C1 N2 Ti3 [#71], (011) slab / an ML model of the study of adsorption in HSE06+D4 (starting from r2SCAN's structures) / HSE06+D4 adsorption energy of hydrogen -0.60 eV
As6 Hf1 Sc5 [#12] / ML-DFT (r2SCAN) / Drude plasma energy ħΩ_p 3.56 eV
Al1 K3 Se3 [#198], (100) slab, from the bulk band edges / ML-hybrid DFT (HSE06) / ionization potential 4.49 eV
PbS(111) on vacancy-ordered double perovskite Rb2PtI6(111) / ML-r2SCAN+rVV10 with HSE06 band edges / VBO (PbS relative to Rb2PtI6) 0.92 eV